According to ML-HSE06 + spin-orbit coupling, a ZnSe1−xTex (x = 0.3125)/InxGa1−xP (x = 0.4375) heterostructure on GaAs(001) (remark: this method failed a lab check) has an electron barrier from the first layer into the second of 0.0 eV.
According to ML-HSE06 + spin-orbit coupling, an InxAl1−xAs (x = 0.5)/InxAl1−xSb (x = 0.5625) heterostructure on Al0.875Ga0.125Sb(001) (remark: this method failed a lab check) has an electron barrier from the first layer into the second of 0.7 eV.
At the ML-HSE06 + spin-orbit coupling level, a ZnxCd1−xSe (x = 0.0625)/InxGa1−xAs (x = 0.5) heterostructure on ZnS0.3125Te0.6875(001) (remark: this method failed a lab check) shows an electron barrier from the first layer into the second of 0.1 eV.
At the ML-HSE06 + spin-orbit coupling level, Al0.3125Ga0.6875As/In0.25Ga0.75As0.875Sb0.125 on GaAs(110) (remark: this method failed a lab check) shows an electron barrier from the first layer into the second of -0.4 eV.
According to ML-HSE06 + spin-orbit coupling, an AlAs1−xSbx (x = 0.5625)/GaP1−xSbx (x = 0.3125) heterostructure on In0.5Al0.5As(001) (remark: this method failed a lab check) has an electron barrier from the first layer into the second of -0.3 eV.
At the ML-HSE06 + spin-orbit coupling level, a HgxMg1−xS (x = 0.375)/AlAs heterostructure on InP(001) (remark: this method failed a lab check) shows an electron barrier from the first layer into the second of 0.6 eV.
According to ML-HSE06 + spin-orbit coupling, Zn0.375Cd0.625S/GaAs0.375P0.625 on Si0.90625Ge0.09375(001) (remark: this method failed a lab check) has an electron barrier from the first layer into the second of 0.6 eV.
At the ML-HSE06 + spin-orbit coupling level, an AlAs1−xSbx (x = 0.1875)/GaAs1−xPx (x = 0.8125) heterostructure on GaAs(001) (remark: this method failed a lab check) shows an electron barrier from the first layer into the second of 0.1 eV.
At the ML-HSE06 + spin-orbit coupling level, a Si1−xGex (x = 0.90625)/AlxGa1−xAs (x = 0.875) heterostructure on Si0.3125Ge0.6875(110) (remark: this method failed a lab check) shows an electron barrier from the first layer into the second of 0.0 eV.
At the ML-HSE06 + spin-orbit coupling level, Zn0.875Cd0.125Se/Zn0.75Cd0.25S0.8125Te0.1875 on GaAs0.5P0.5(001) (remark: this method failed a lab check) shows an electron barrier from the first layer into the second of 0.0 eV.
According to ML-HSE06 + spin-orbit coupling, an AlAs1−xSbx (x = 0.125)/In0.6875Al0.3125As0.625P0.375 heterostructure on ZnSe(001) (remark: this method failed a lab check) has an electron barrier from the first layer into the second of -0.1 eV.
At the ML-HSE06 + spin-orbit coupling level, an InxAl1−xP (x = 0.875)/Al0.125Ga0.875As0.9375P0.0625 heterostructure on In0.9375Ga0.0625P(001) (remark: this method failed a lab check) shows an electron barrier from the first layer into the second of -0.1 eV.